Output of a DFT surrogate

ML-HSE06 gives Mg3O5 (P-1) an electronic permittivity of 2.7. ML-r2SCAN+U predicts that the (110) Ca5Mg2Zn3O30 surface (P213) has a surface energy of 0.6 J/m2. ML-r2SCAN gives the (0001) MgMn6Sn6 surface (P6/mmm) an adsorption energy of O by r2SCAN of -0.7 eV. ML-r2SCAN gives BaSO4 (Cmcm) a shear modulus of 18 GPa. ML-r2SCAN predicts that aluminum nitride (000-1) with a scandium monogermanide overlayer has an interface energy of 1.8 J/m². ML-r2SCAN+rVV10 predicts that NaPuTeBr3 (P-1) has an energy of formation of -1.6 eV/atom. an ML model of a dielectric-dependent hybrid + SOC predicts that YGaO3/CaHf0.5Ti0.5O3 (substrate: SrTiO3(001)) (remark: this method failed a lab check) has a hole barrier from the first layer into the second of 0.1 eV. ML-r2SCAN gives Ti12InGaCu2 (Pm-3) a bulk modulus of 118 GPa. ML-r2SCAN+U gives La2CoGeO6 (R3m) a predicted band gap of 3.1 eV. ML-r2SCAN+rVV10 gives a-Nb23.5Zr4.1Si1.8O70.6 (remark: a learned potential made the glass) a formation energy of -2.9 eV/atom. ML-r2SCAN predicts that nickel containing dissolved sulfur at 700 kelvin has a free energy of segregation to grain boundaries of -1.2 eV. ML-r2SCAN+rVV10 with HSE06 band edges gives the iridium(111)–wolframite-type magnesium tungstate (010) interface an electron barrier of 1.1 eV. ML-r2SCAN+rVV10 predicts that AgIn5Se8 (Cm) has a mean electron mass of 0.13 m_e. ML-r2SCAN with HSE06's shift predicts that amorphous Si50Mo31Zr19 oxide (remark: a learned potential made the glass; this method failed a lab check) has a predicted Tauc gap of 4.3 eV. ML-r2SCAN predicts that Au2BW3 (Cc) has a plasma frequency of 3.7 eV. ML-r2SCAN with HSE06 band edges gives interstitial Si in Na2HgSiTe4 (C2) (remark: further charges may be stable) a transition level above valence band (+1/0) of 0.9 eV. ML-r2SCAN+rVV10 gives C6H4BrIO (P21/c) a hole mass of 4 m_e. ML-r2SCAN+U predicts that InCr3(PSe4)6 (I213) has a shear modulus of 10 GPa. ML-r2SCAN+rVV10 predicts that bilayer Nb2CoSe6 (remark: this method failed a lab check) has a work of separation of 0.36 J/m². ML-r2SCAN+U and HSE06 predicts that Ca4ZnF10 (R-3m) has an electronic permittivity of 2.2. ML-r2SCAN gives the (010) ZrSnGe surface (Cmcm) a surface energy of 0.9 J/m2. ML-r2SCAN gives AgPdP2O7 (C2) a hole mass of 4 m_e. ML-r2SCAN gives aluminum nitride (000-1) with a rhodium dioxide overlayer an interface energy of -4.5 J/m². ML-r2SCAN predicts that a-P21.6Al9.7O68.7 (remark: a learned potential made the glass) has a static dielectric constant of 4.5. ML-r2SCAN gives the (210) Tb5Pd2Te surface (I4/mcm) a work function of 3.1 eV. ML-r2SCAN predicts that the (100) Zn7Be8RuS16 surface (P1) has a surface energy of 0.7 J/m2. ML-r2SCAN+rVV10 predicts that amorphous Ga9Sr9Se82 (remark: a learned potential made the glass) has a Young's modulus of 18 GPa. ML-r2SCAN+rVV10 gives the (001) Si4Te5Se3 surface (P21/c) a surface energy of 0.1 J/m2. ML-r2SCAN gives Au7In2Te2 (C2/m) a predicted band gap of 0.0 eV. ML-r2SCAN+rVV10 predicts that a-In₂O₃-HfO₂-SnO₂ (29.9 mol% In₂O₃ and 23.4 mol% SnO₂, balance HfO₂) (remark: a learned potential made the glass) has a density of 7.8 g/cm³. ML-r2SCAN with HSE06 band edges predicts that a H_{i} center in CuAuIn2Se4 (Fmm2) (growth conditions giving the lowest defect formation energy) (remark: further charges may be stable) has a formation energy with Fermi level in mid gap of 1.2 eV. ML-r2SCAN with HSE06 band edges gives silicon(100) with a lutetium overlayer (remark: this method failed a lab check) an electron barrier of 0.0 eV.